Neural-network predictions for real and hypothetical materials (not calculations):

| Formula | Theory | Remark | n-type barrier height [eV] |
|---|---|---|---|
| MoSi2(001)/AlF3(0001) contact | ML-r2SCAN+rVV10 with HSE06 band edges | this method failed a lab check | 3.4 |
| Pm-3m RuAl(100) on P-3m1 CaMg2N2(0001) | ML-r2SCAN+rVV10 with HSE06 band edges | this method failed a lab check | 1.9 |
| Pb(100)/Sc2O2S(0001) contact | ML-r2SCAN+rVV10 with HSE06 band edges | this method failed a lab check | 0.8 |
| LaSn3(110)/InAs(110) contact | ML-r2SCAN+rVV10 with HSE06 band edges | this method failed a lab check | -0.3 |
| P4/mmm MnPt(110) on Fm-3m K2Pt(111) | ML-r2SCAN+rVV10 with HSE06 band edges | this method failed a lab check | 0.1 |
| RuB2(110)/NaCl(100) contact, coincidence cell 2 | ML-r2SCAN+rVV10 with HSE06 band edges | this method failed a lab check | 3.6 |
| MgAg(100)/RbHgF3(110) contact | ML-r2SCAN+rVV10 with HSE06 band edges | this method failed a lab check | 0.0 |
| CoB(210)/InBO3(10-14) contact | ML-r2SCAN+rVV10 with HSE06 band edges | this method failed a lab check | 1.4 |